MnScAlS4 (No. 74)
functional: ML-r2SCAN+rVV10 shifted to the HSE06 gap
direct absorption coefficient at 589 nm: 0 per μm

KLiSn2Te3 (P4/nmm)
functional: ML-r2SCAN shifted to the HSE06 gap
direct absorption coefficient at 589 nm: 56 per μm

Sr2MnF7 (No. 14)
functional: ML-r2SCAN+U shifted to the HSE06 gap
direct absorption coefficient at 589 nm: 0 per μm

In5La11O24 (No. 36)
functional: ML-r2SCAN shifted to the HSE06 gap
direct absorption coefficient at 589 nm: 0 per μm

RbAgMg2Cl6 (No. 146)
functional: ML-r2SCAN+U shifted to the HSE06 gap
direct absorption coefficient at 589 nm: 0 per μm

C6H6MgN8O4 (No. 14)
functional: ML-r2SCAN+rVV10 shifted to the HSE06 gap
direct absorption coefficient at 589 nm: 0 per μm

(OH4)2S5 (No. 14)
functional: ML-r2SCAN+rVV10 shifted to the HSE06 gap
direct absorption coefficient at 589 nm: 0 per μm

BaLaGe2S5 (No. 1)
functional: ML-r2SCAN+rVV10 shifted to the HSE06 gap
direct absorption coefficient at 589 nm: 0 per μm

Ba6Bi2GeAs (No. 14)
functional: ML-r2SCAN+rVV10 shifted to the HSE06 gap
direct absorption coefficient at 589 nm: 30 per μm

Cs6CdSe4 (No. 186)
functional: ML-r2SCAN+rVV10 shifted to the HSE06 gap
direct absorption coefficient at 589 nm: 0 per μm

Ta2Ba3S8 (No. 1)
functional: ML-r2SCAN shifted to the HSE06 gap
direct absorption coefficient at 589 nm: 0 per μm

Ba2NpF8 (C2/m)
functional: ML-r2SCAN shifted to the HSE06 gap
direct absorption coefficient at 589 nm: 0 per μm

Ba6Y2U3O18 (No. 166)
functional: ML-r2SCAN shifted to the HSE06 gap
direct absorption coefficient at 589 nm: 0 per μm

Zn2SnS2Cl4 (P42/nmc)
functional: ML-r2SCAN+rVV10 shifted to the HSE06 gap
direct absorption coefficient at 589 nm: 0 per μm

Cs2GdYTl4F12 (No. 44)
functional: ML-r2SCAN shifted to the HSE06 gap
direct absorption coefficient at 589 nm: 0 per μm

SnUO4 (No. 57)
functional: ML-r2SCAN shifted to the HSE06 gap with spin–orbit coupling
direct absorption coefficient at 589 nm: 0 per μm